| Compound | Symmetry | Case | Functional | Remark | Result |
|---|---|---|---|---|---|
| AuCoLi₁₄N₈ | P4₂/nmc | - | ML-r²SCAN | - | predicted energy band gap 0.38 eV |
| BaO₈Si₃Zn | P-1 | - | ML-HSE06 | - | predicted energy band gap 6.07 eV |
| AlₓGa₁₋ₓSb (x = 0.3125)/In₀.₈₇₅Al₀.₁₂₅As₀.₈₇₅Sb₀.₁₂₅ heterojunction, coherently strained to (001)-oriented GaSb | - | - | ML-HSE06 + spin-orbit coupling | this method failed a lab check | barrier height for holes going from Al₀.₃₁₂₅Ga₀.₆₈₇₅Sb to In₀.₈₇₅Al₀.₁₂₅As₀.₈₇₅Sb₀.₁₂₅ 0.39 eV |
| WSe₂ (0001)/AgInO₂ (01-12) stack, coincidence cell 3 | - | - | ML-r2SCAN+rVV10 with HSE06 band edges | - | barrier height for holes going from WSe₂ to AgInO₂ 0.80 eV |
| LiYbMo2O8 | P2/c | - | ML-r²SCAN | - | me* 42 m0 |
| Co₃Zn₄ | R-3m | - | ML-r²SCAN | - | predicted energy band gap 0.00 eV |
| LaSi2 on Ge(110) | - | - | ML-r2SCAN with HSE06 band edges | this method failed a lab check | n-type barrier height 0.63 eV |
| Ti₂Pd₃ contact to 3C-SiC (110) | - | - | ML-r2SCAN with HSE06 band edges | this method failed a lab check | n-type barrier height 0.49 eV |
| CoSi₂ contact to O-terminated diamond (001) | - | - | ML-r²SCAN | - | specific interface energy γi -1.57 J/m^2 |
| KSmS₂ (10-14) deposited on Rb₂TeCl₆ (111) | - | - | ML-r2SCAN+rVV10 | this method failed a lab check | work of interfacial separation 0.36 J/m^2 |
| C13H15Cl2O5PS | P-1 | - | ML-r2SCAN+rVV10 | - | me* 8.2 m0 |
| amorphous Ag₁₀Te₈₀In₁₀ | - | - | ML-r2SCAN+rVV10 | a learned potential made the glass | formation energy E_f 0.00 eV per atom |
| Zn₀.₈₇₅Mg₀.₁₂₅Se₀.₆₈₇₅Te₀.₃₁₂₅/AlAs heterojunction, coherently strained to (001)-oriented InP | - | - | ML-HSE06 + spin-orbit coupling | this method failed a lab check | barrier height for holes going from Zn₀.₈₇₅Mg₀.₁₂₅Se₀.₆₈₇₅Te₀.₃₁₂₅ to AlAs -0.21 eV |
| AgCa₂N | P-31m | (11-22)-oriented surface | ML-r²SCAN | - | surface energy γ 0.68 J/m^2 |
| HGdMo2O8 | P-1 | - | ML-r²SCAN | - | elastic shear modulus 33.2 GPa |
| GaAs₁₋ₓSbₓ (x = 0.9375)/Zn₀.₉₃₇₅Mg₀.₀₆₂₅S₀.₁₂₅Se₀.₈₇₅ heterojunction, coherently strained to (110)-oriented Al₀.₇₅Ga₀.₂₅As | - | - | ML-HSE06 + spin-orbit coupling | this method failed a lab check | barrier height for electrons going from GaAs₀.₀₆₂₅Sb₀.₉₃₇₅ to Zn₀.₉₃₇₅Mg₀.₀₆₂₅S₀.₁₂₅Se₀.₈₇₅ 0.14 eV |
| NaCa2TcN4 | Pmn21 | - | ML-r²SCAN | - | hole eff. mass 6.4 m0 |
| As₂Ca₂Mg | Cmc2₁ | Cr replacing Mg, in the growth that favours it most | ML-r2SCAN+rVV10 with HSE06 band edges | further charges may be stable | formation energy for EF in the middle of the band gap 0.56 eV |
| ML HfSe₂ supported on IrO₂ (110) | - | - | ML-r2SCAN+rVV10 | - | unrelaxed separation energy per unit area 0.39 J/m^2 |
| K₂Se (110) deposited on BaZnOS (010) | - | - | ML-r2SCAN+rVV10 | this method failed a lab check | work of interfacial separation 0.46 J/m^2 |
| Al₂AuCuHg | Immm | - | ML-r2SCAN, quasi-harmonic to first order | - | αV/3 at 300 K (r2SCAN) 17.1 10⁻⁶/K |
| amorphous 62.9MgO-25.8Al₂O₃-11.3SiO₂ (mol%) | - | - | ML-HSE06 | a learned potential made the glass | predicted Eg (with band tails) 4.82 eV |
| Al0.375Ga0.625Sb/GaSb on InP(001) | - | - | ML-HSE06 + spin-orbit coupling | this method failed a lab check | barrier height for holes going from Al₀.₃₇₅Ga₀.₆₂₅Sb to GaSb -0.16 eV |
| ErPt2 on F-terminated diamond(111) | - | - | ML-r²SCAN | - | specific interface energy γi -4.41 J/m^2 |
| amorphous B₃₆As₂₄Se₃₃Te₇ | - | - | ML-r2SCAN+rVV10 | a learned potential made the glass | elastic modulus 37.0 GPa |
| BaRbS₄V | P2₁/m | - | ML-r2SCANh | without LO-TO splitting | highest Γ-point phonon frequency 505 cm-1 |
| Hf₄Sn₃Zr | I4/mcm | - | ML-r²SCAN | - | Drude plasma energy ħΩ_p 2.57 eV |
| Cd (0001) deposited on Ba₂HfS₄ (001) | - | - | ML-r2SCAN+rVV10 | this method failed a lab check | work of interfacial separation 0.55 J/m^2 |
| CaSn₃ contact to Cd₂SeTe (001) | - | - | ML-r2SCAN with HSE06 band edges | this method failed a lab check | n-type barrier height -0.37 eV |
| Ge₂Ni₂Sr | P2₁/c | (001)-oriented surface | ML-r²SCAN | - | WF 3.19 eV |
| amorphous 51.5MgO-19.8Al₂O₃-15.6SiO₂-13.2HfO₂ (mol%) | - | - | ML-r²SCAN | a learned potential made the glass | static dielectric constant ε0 9.8 |
| ML HfSe₂ supported on ZrC (100) | - | - | ML-r2SCAN+rVV10 | - | unrelaxed separation energy per unit area 0.69 J/m^2 |